Sc21VGa9Rh22 (space group P1) by ML-r²SCAN -> compression modulus 140 GPa
CdYTbS4 (space group C2), neutral Cd vacancy (VCd), cadmium-rich environment by ML-r²SCAN -> E_f 3.9 eV
Pt2Ni10Mn3O20 (space group P2/m) by ML-r²SCAN -> predicted VBM–CBM gap 0.5 eV
a-Ge0.9Ca0.1O1.9/4H-SiC gate stack by ML-r2SCAN with hybrid band edges (remark: a learned potential made the glass; this method failed a lab check) -> conduction band discontinuity (Ge0.9Ca0.1O1.9 minus 4H-SiC) 0.0 eV
VCl2Br (space group P-6m2) by ML-r2SCAN+U+rVV10 -> effective mass of a hole (m*_h) 5 m₀
PbSnO3/Sr0.5Ba0.5ZrO3 on a (001) BaZrO3 substrate by an ML model of a dielectric-dependent hybrid+SOC (remark: this method failed a lab check) -> hole barrier from PbSnO3 into Ba0.5Sr0.5ZrO3 0.8 eV
crystalline AuPt/a-HfO2 gate stack, with 7 interfacial O atoms per nm² by ML-r²SCAN (remark: a learned potential made the glass; this method failed a lab check) -> effective gate work function φ_m,eff 6.4 eV
crystalline W3ZrC4/a-ZrO2 gate stack, with 4.5 interfacial O atoms per nm² by ML-r²SCAN (remark: a learned potential made the glass) -> ideal work of separation with unrelaxed surfaces 3.4 J m-2